1. glassy S48Se30Ga22: an ML model of a learned potential density 3.36 g/cm³
2. amorphous Si40La35Al25 oxide: an ML model of a learned potential density 4.02 g/cm³
3. glassy Te58Ge38Ga4: an ML model of a learned potential density 5.38 g/cm³
4. glassy SiO2-Ta2O5-Al2O3 (molar ratio 94.2:3.2:2.6): an ML model of a learned potential density 2.48 g/cm³
5. glassy Ge34S25Ta22Se19: an ML model of a learned potential density 5.07 g/cm³
6. glassy SiO2-ZnO-TiO2-Al2O3 (molar ratio 53.9:28:14.5:3.6): an ML model of a learned potential density 2.87 g/cm³
7. glassy SrO-TiO2-TeO2 (molar ratio 49:37:14): an ML model of a learned potential density 4.37 g/cm³
8. glassy Ga0.48Sr0.36Mg0.16O1.15N0.06: an ML model of a learned potential density 4.14 g/cm³
9. amorphous Si87Sc13 oxynitride with 40% N: an ML model of a learned potential density 2.76 g/cm³
10. glassy SrO-Al2O3-SiO2 (molar ratio 50.6:23.5:25.9): an ML model of a learned potential density 3.48 g/cm³
11. glassy Y2O3-La2O3-SiO2-Ta2O5 (molar ratio 36.8:30.8:29.1:3.4): an ML model of a learned potential density 5.33 g/cm³
12. glassy SiO2-Al2O3-Ta2O5 (molar ratio 73.4:15.8:10.8): an ML model of a learned potential density 3.14 g/cm³
13. glassy Te50As37Si13: an ML model of a learned potential density 4.86 g/cm³
14. glassy SiO2-Al2O3-Ta2O5 (molar ratio 70.1:24.7:5.2): an ML model of a learned potential density 2.82 g/cm³
15. glassy Si0.66Mg0.34O1.21N0.3: an ML model of a learned potential density 2.63 g/cm³
16. glassy Se50As42Ge6S2: an ML model of a learned potential density 4.18 g/cm³
17. glassy As35Te30S19Se16: an ML model of a learned potential density 4.48 g/cm³
18. amorphous Ge15Si13Te45Se27: an ML model of a learned potential density 4.46 g/cm³
19. glassy Al2O3-SiO2-MgO (molar ratio 34.2:56.4:9.4): an ML model of a learned potential density 2.56 g/cm³
20. glassy Se63Si27As10: an ML model of a learned potential density 3.23 g/cm³
21. amorphous As67La33 oxide: an ML model of a learned potential density 4.59 g/cm³
22. glassy SiO2-Y2O3 (molar ratio 93:7): an ML model of a learned potential density 2.52 g/cm³
23. glassy Ge41Te30Si29: an ML model of a learned potential density 4.62 g/cm³
24. amorphous Si86Mg14 oxynitride with 40% N: an ML model of a learned potential density 2.67 g/cm³